Estimates from a network trained on simulations for real and hypothetical materials (not calculations).

Calculations on LaSc0.75Y0.25O3/LaLuO3 on Ba0.5Pb0.5Hf0.25Sn0.75O3(001) with an ML model of a dielectric-dependent hybrid + spin-orbit coupling (remark: this method failed a lab check) yield a CBM of the second layer relative to the first layer of 0.60 eV.
With ML-DFT-r2SCAN, we obtain for Ca2Cu3Zn8Al6 (P-1) a shear modulus G of 55 GPa.
With ML-DFT-r2SCAN, we obtain for ScLa3Ru2 (Pmc21) a Drude plasma energy ħΩ_p of 2.11 eV.
With ML-DFT-r2SCAN, we obtain for Na3LiZn2Cl8 (P21/c) a heat of formation of -1.79 eV/atom.